Estimates, from a fitted model

Columns: ML-estimated E_g [eV]; ML-estimated formation energy [eV/at.]; ML-estimated room-temperature thermal conductivity [W/(m K)]; ML-estimated nanoindentation hardness [GPa]
La₃ONS₀.₀₄Se₁.₉₆ = 2.31, -2.6, 1.99, 4.31
KCdCO2.1S0.9F = 4.43, -1.7, 1.25, 1.56
AlCd₂AgS₄ = 2.56, -0.8, 1.16, 1.90
SrSe₂ = 1.76, -1.5, 1.75, 2.21
Cr₂PS₄ = 1.25, -0.72, 3.16, 4.48
Ca₂Sr₅Ti₂W₂O₁₇ = 3.27, -3.2, 1.74, 7.3
TbV2Bi0.95B0.05O8 = 2.63, -2.6, 2.26, 5.2
Hf₀.₇Zr₀.₃S₂ = 1.74, -1.8, 5.2, 2.64